Surrogate-model predictions

{"compound": "cubic LaCd(110)/cubic SiGe(110) interface", "method": "surrogate r2SCAN+rVV10", "remark": "this method failed a lab check: work of separation", "work of interfacial separation [J m⁻²]": 2.47}
{"compound": "cubic HfW2(100)/double perovskite Ca3WO6(010) interface", "method": "surrogate r2SCAN+rVV10", "remark": "this method failed a lab check: work of separation", "work of interfacial separation [J m⁻²]": 2.32}
{"compound": "fcc Au(100)/tetragonal Ga2AsP(001) [zincblende (100)] interface", "method": "surrogate r2SCAN+rVV10", "remark": "this method failed a lab check: work of separation", "work of interfacial separation [J m⁻²]": 1.51}
{"compound": "hexagonal TaS2(0001)/tetragonal Ba2ZnN2(001) interface", "method": "surrogate r2SCAN+rVV10", "remark": "this method failed a lab check: work of separation", "work of interfacial separation [J m⁻²]": 1.2}
{"compound": "hexagonal TaSi2(0001)/cubic Laves phase ZrW2(111) interface", "method": "surrogate r2SCAN+rVV10", "work of interfacial separation [J m⁻²]": 5.26}
{"compound": "Im-3m Ta(100) on C2/m NbTe2(10-1)", "method": "surrogate r2SCAN+rVV10", "work of interfacial separation [J m⁻²]": 2.42}
{"compound": "orthorhombic Pt3Ge2(101)/trigonal Tm2O2S(01-11) interface", "method": "surrogate r2SCAN+rVV10", "remark": "this method failed a lab check: work of separation", "work of interfacial separation [J m⁻²]": 1.06}
{"compound": "cubic LuPd(110)/trigonal Rb2PtC2(11-20) interface", "method": "surrogate r2SCAN+rVV10", "remark": "this method failed a lab check: work of separation", "work of interfacial separation [J m⁻²]": 1.16}